Estimates, from a fitted model

Columns: ML-estimated elastic constant C44 [gigapascals]; ML-estimated mean atomic volume [Å³]; ML-estimated thermal conductivity λ [W m⁻¹ K⁻¹]
B0.96Ga0.04N 138 8.00 78
intermetallic Ca<sub>3</sub>Ag<sub>2</sub> 14.1 30.1 37.9
trigonal K<sub>1.5</sub>Na<sub>1.5</sub>CsCr<sub>2</sub>O<sub>8</sub> (P-3m1) 15.0 16.99 1.60
LaNdO<sub>3</sub> (lanthanum neodymium oxide) 58 16.03 2.18
Ge<sub>0.8</sub>Sn<sub>3.208</sub>P<sub>2.92</sub> 35.9 23.1 7.9
PbMg<sub>0.56</sub>Nb<sub>0.44</sub>S<sub>3</sub> (lead magnesium niobium sulfide) 24.3 22.6 0.65
intermetallic Fe<sub>0.1</sub>Mn<sub>0.9</sub> 116 12.52 7.7
intermetallic Mg<sub>12</sub>Zr 24.8 23.2 37.1
intermetallic Ni<sub>0.59</sub>Au<sub>0.41</sub> 76 13.38 53
Co2NiPtF10 41.0 12.09 2.33
SbK<sub>2.99</sub>Na<sub>0.01</sub> 4.94 42.2 1.11
HoMnO<sub>4</sub> (holmium manganese oxide) 65 12.23 4.18
Al<sub>0.91</sub>Sc<sub>0.09</sub>N (aluminum scandium nitride) 108 10.76 12.1
AsO 12.2 17.43 3.71
GeC 178 11.92 536
SrI (strontium iodide) 8.3 39.3 11.9
intermetallic Au<sub>0.9</sub>Os<sub>0.1</sub> 42.3 16.64 33.4
Ge<sub>0.98</sub>Au<sub>0.02</sub> 46.5 22.4 7.0
intermetallic AlPd<sub>3</sub> 87 14.33 44.2
La<sub>0.04</sub>Ge<sub>0.96</sub>O<sub>2</sub> 41.8 12.61 10.3
Nb3Ir0.98Au0.02 88 16.88 21.7
Cu<sub>2</sub>C (copper carbide) 40.5 11.00 25.9
O2Ni 24.6 9.76 61